Predictions of a model fitted to DFT for known or invented materials (not calculations).

| Crystal | Space group | Theory | Elastic modulus c33 [GPa] |
|---|---|---|---|
| Mg3Ni4Ga2 | Pmmn | ML-DFT-r2SCAN | 154 |
| Sr2GaIn intermetallic | Pmma | ML-DFT-r2SCAN | 52 |
| CrVGe | P4/nmm | ML-DFT-r2SCAN | 239 |
| ruthenium nickel boride (RuNiB2) | Pnma | ML-DFT-r2SCAN | 458 |
| NiSbSi | Pmn2_1 | ML-DFT-r2SCAN | 221 |
| Ni14ZnSn intermetallic | P4/mmm | ML-DFT-r2SCAN | 269 |
| magnesium palladium arsenide (Mg2Pd3As) | Cmmm | ML-DFT-r2SCAN | 138 |
| Mo2PdZn9 intermetallic | P4/mmm | ML-DFT-r2SCAN | 202 |
| Ag4Au2GeSr | I222 | ML-r2SCAN+rVV10 | 98 |
| AgAl6Ce4In2Ti3 | Cm | ML-DFT-r2SCAN | 131 |
| O12Te3Y2 | C2/c | ML-DFT-r2SCAN | 182 |
| Al2Ca2Ge3O4S3 | Pmmn | ML-DFT-r2SCAN | 107 |
| CeCa intermetallic | I4_1/a | ML-DFT-r2SCAN | 43 |
| IrP2 | P-3m1 | ML-r2SCAN+rVV10 | 353 |
| scandium silver nitride (Sc4Ag2N) | I4_1/amd | ML-DFT-r2SCAN | 173 |
| BaEu7Fe7Bi8Os | R3m | ML-DFT-r2SCAN | 76 |
| C14H16CuN2O6 | P21/c | ML-r2SCAN+rVV10 | 31 |
| scandium silver boride (Sc2Ag5B4) | Fmmm | ML-DFT-r2SCAN | 209 |
| YZn5Ag3Ir intermetallic | Pnma | ML-DFT-r2SCAN | 151 |
| GaLiO4Si | Pna2_1 | ML-DFT-r2SCAN | 132 |
| Ir2SiSr2TaTe4 | Cmmm | ML-DFT-r2SCAN | 121 |
| AgAs2CaLaTe | Cmcm | ML-r2SCAN+rVV10 | 86 |
| lanthanum magnesium zinc germanide (LaMgZnGe2) | Pmc2_1 | ML-DFT-r2SCAN | 108 |
| PrRh2Al10 | Cmcm | ML-DFT-r2SCAN | 216 |
| sodium copper selenide (NaCuSe2) | I-42d | ML-DFT-r2SCAN | 46 |
| TaNb14Ru intermetallic | P4/mmm | ML-DFT-r2SCAN | 276 |
| sodium iridium sulfide (NaIrS2) | P2_1/c | ML-DFT-r2SCAN | 116 |
| B2CRh2Y | I4/mmm | ML-DFT-r2SCAN | 332 |
| ytterbium manganese phosphide (Yb2Mn12P7) | P-6 | ML-DFT-r2SCAN | 168 |
| strontium copper chromium telluride (SrCuCrTe3) | P2_1/m | ML-r2SCAN+rVV10 | 75 |
| AsIn3Te2 | Immm | ML-DFT-r2SCAN | 90 |
| strontium niobium oxide (Sr4Nb2O9) | P2_1/c | ML-DFT-r2SCAN | 197 |